molybdenum (111) on rhodium silicide (110)
functional: ML-r2SCAN+rVV10
remark: this method failed a lab check
work of separation: 4.21 J/m²